Machine-learning estimates, not calculations

{"compound": "Pb (111)/LiAlO2 (100) stack", "method": "surrogate r2SCAN+rVV10", "remark": "this method failed a lab check: a work of adhesion's change between two substrates", "ideal work of separation (W_sep) [J/m^2]": 0.35}
{"compound": "hexagonal Zr (0001) on a cubic Ir3Ge7 (100) substrate", "method": "surrogate r2SCAN+rVV10", "separation work [J/m^2]": 3.62}
{"compound": "CsCl-type TiRe (110) on a tetragonal TiH2 (112) substrate", "method": "surrogate r2SCAN+rVV10", "separation work [J/m^2]": 4.11}
{"compound": "hexagonal LiPd (10-10) on a cubic K2SiF6 (110) substrate", "method": "surrogate r2SCAN+rVV10", "remark": "this method failed a lab check: work of separation", "separation work [J/m^2]": 0.51}
{"compound": "cubic ScSb (100) on a tetragonal NbPd3 (001) substrate", "method": "surrogate r2SCAN+rVV10", "separation work [J/m^2]": 2.49}
{"compound": "Pm-3n Nb3Pt(111) on Pm-3m Sc3InN(111)", "method": "surrogate r2SCAN+rVV10", "separation work [J/m^2]": 3.32}
{"compound": "P63/mmc NbSe2(0001) on P6/mmm CoSn(0001)", "method": "surrogate r2SCAN+rVV10", "separation work [J/m^2]": 1.58}
{"compound": "orthorhombic HfTe5 (010) on a cubic PtAl (111) substrate", "method": "surrogate r2SCAN+rVV10", "separation work [J/m^2]": 1.08}
{"compound": "tetragonal InBi (001) on a body-centered cubic Li (100) substrate", "method": "surrogate r2SCAN+rVV10", "separation work [J/m^2]": 1.25}
{"compound": "trigonal Ta2C (10-10) on a wurtzite-stannite Cu2MgSiS4 (110) substrate", "method": "surrogate r2SCAN+rVV10", "remark": "this method failed a lab check: work of separation", "separation work [J/m^2]": 2.44}
{"compound": "cubic BaMoO3 (100) on a monoclinic NdSe2 (100) substrate", "method": "surrogate r2SCAN+rVV10", "remark": "this method failed a lab check: work of separation", "separation work [J/m^2]": 1.61}
{"compound": "B32 LiGa (100) on a tetragonal NbAs (101) substrate", "method": "surrogate r2SCAN+rVV10", "separation work [J/m^2]": 1.91}